These calculated values have been blurred a little, so none is exact.

For a nearest-neighbor V(O)–V(O) pair in rutile (TiO2) (remark: sensitive to the host's soft mode), we find the approximate DFT-HSE06 metastable trap depth E_c − E_t (3+/2+) to be 0.71 eV.
With the approximate DFT-HSE06 functional, the metastable trap depth E_c − E_t (1+/0) for a nearest-neighbor F(O)–F(O) pair in low quartz (SiO2) works out to about 5.84 eV.
Turning to a nearest-neighbor V(Sb)–Zn(Ga) pair in zinc-blende GaSb, the approximate DFT-HSE06 metastable trap depth E_c − E_t (0/1−) amounts to about 0.05 eV.
The metastable trap depth E_c − E_t (1+/0) obtained with approximate DFT-HSE06 for As on C's site next to P on C's site in C (Fd-3m) (remark: As_C–P_C(0) has rearranged away from the named sites; the host may rearrange around As_C–P_C(0)) is 3.7 eV.
In the approximate DFT-HSE06 description of a nearest-neighbor V(O)–Al(Si) pair in sinoite (Si2N2O), the metastable trap depth E_c − E_t (0/1−) is 4.46 eV.
Our approximate DFT-HSE06 estimate of the metastable trap depth E_c − E_t (3+/2+) for a nearest-neighbor V(O)–C(O) pair in monoclinic ZrO2 is 2.9 eV.
